Estimated by a model fitted to DFT

Calculations on interstitial Mo (Mo_{i}) diffusion in zinc-blende indium monophosphide (q = +4) with estimated r2SCAN yield a migration barrier of 1.9 eV.
With ML-predicted r2SCAN, we obtain for interstitial Hf (Hf_{i}) diffusion in zinc-blende boron monoarsenide (q = +1) a migration barrier of 2.93 eV.
Calculations on diffusion of Si-site Au via Si vacancies in 3C-carborundum (q = -1) with surrogate r2SCAN yield a migration barrier of 4.31 eV.
Calculations on interstitial C (C_{i}) diffusion in orthorhombic disilicon dinitride oxide (q = +2) with ML-estimated r2SCAN yield a migration barrier of 1.43 eV.
Calculations on diffusion of O-site N via O vacancies in tetragonal zirconium oxide (q = -1) with ML-predicted r2SCAN yield a migration barrier of 2.29 eV.
With ML-estimated r2SCAN, we obtain for interstitial Ag (Ag_{i}) diffusion in diamond-cubic carbon (q = 0) a migration barrier of 1.92 eV.
With ML-HSE06, we obtain for diffusion of In-site Cu via In vacancies in bixbyite indium sesquioxide (q = -5) a migration barrier of 1.85 eV.
With ML-predicted HSE06, we obtain for interstitial Cd (Cd_{i}) diffusion in ordered zinc-blende Si0.5Ge0.5 (q = 0) a migration barrier of 1.14 eV.